{"compound": "Li3MnCu3O8", "space_group": "R-3m", "method": "ML-r2SCAN+U shifted to the HSE06 gap", "refractive index n in the crystallographic c direction at λ = 589 nm": 2.3}
{"compound": "Cs2Al(NO3)5", "space_group": "P3121", "method": "ML-r2SCAN shifted to the HSE06 gap", "refractive index n in the crystallographic c direction at λ = 589 nm": 1.6}
{"compound": "Cs2K2BaAs2", "space_group": "Pm", "method": "ML-r2SCAN+rVV10 shifted to the HSE06 gap", "refractive index n in the crystallographic c direction at λ = 589 nm": 3.2}
{"compound": "K2Rb6Zr4H4Br15Cl5", "space_group": "P21", "method": "ML-r2SCAN+rVV10 shifted to the HSE06 gap", "refractive index n in the crystallographic c direction at λ = 589 nm": 1.8}
{"compound": "NaPaN2", "space_group": "I41/amd", "method": "ML-r2SCAN shifted to the HSE06 gap + SOC", "refractive index n in the crystallographic c direction at λ = 589 nm": 2.5}
{"compound": "Rb2CoPd2S4", "space_group": "Fmmm", "method": "ML-r2SCAN+rVV10 shifted to the HSE06 gap", "refractive index n in the crystallographic c direction at λ = 589 nm": 2.7}
{"compound": "SrAgGaF6", "space_group": "P42nm", "method": "ML-r2SCAN shifted to the HSE06 gap", "refractive index n in the crystallographic c direction at λ = 589 nm": 1.5}
{"compound": "Cs2GeI2Cl2", "space_group": "I4/mmm", "method": "ML-r2SCAN+rVV10 shifted to the HSE06 gap", "refractive index n in the crystallographic c direction at λ = 589 nm": 2.1}
{"compound": "Cs7Ge2P3O10", "space_group": "Pbcm", "method": "ML-r2SCAN shifted to the HSE06 gap", "refractive index n in the crystallographic c direction at λ = 589 nm": 1.8}
{"compound": "C10H4Cl2N4S4", "space_group": "P21/c", "method": "ML-r2SCAN+rVV10 shifted to the HSE06 gap", "refractive index n in the crystallographic c direction at λ = 589 nm": 2.3}
{"compound": "BaSrY8Ti4Si4O30", "space_group": "Imm2", "method": "ML-r2SCAN shifted to the HSE06 gap", "refractive index n in the crystallographic c direction at λ = 589 nm": 2.0}
{"compound": "Ba8RhBi5", "space_group": "I-4", "method": "ML-r2SCAN shifted to the HSE06 gap + SOC", "refractive index n in the crystallographic c direction at λ = 589 nm": 3.3}
{"compound": "Na4Si2Se5", "space_group": "P-1", "method": "ML-r2SCAN+rVV10 shifted to the HSE06 gap", "refractive index n in the crystallographic c direction at λ = 589 nm": 2.3}
{"compound": "Co(IO3)2 (cobaltous iodate)", "space_group": "P21", "method": "ML-r2SCAN shifted to the HSE06 gap", "refractive index n in the crystallographic c direction at λ = 589 nm": 2.0}
{"compound": "Sr2Ti2VTeO10", "space_group": "C2/c", "method": "ML-r2SCAN+U shifted to the HSE06 gap", "refractive index n in the crystallographic c direction at λ = 589 nm": 2.1}
{"compound": "RbVO(PO4)", "space_group": "Pna21", "method": "ML-r2SCAN+U shifted to the HSE06 gap", "refractive index n in the crystallographic c direction at λ = 589 nm": 1.8}